Surrogate-model predictions

* TaSi2(10-11) [P6_422] grown on Fe(110) [Im-3m]: ML-predicted r2SCAN+rVV10 work of separation 4.18 J/m²
* Ni3N(0001) [P6_322] grown on Ca(111) [Fm-3m]: ML-predicted r2SCAN+rVV10 work of separation 3.24 J/m²
* Pm-3m TbMg(100) on Fm-3m PtIn2(111): ML-predicted r2SCAN+rVV10 work of separation 2.53 J/m²
* BaO2(001) [I4/mmm] grown on BiOF(001) [P4/nmm]: ML-predicted r2SCAN+rVV10 work of separation 0.82 J/m²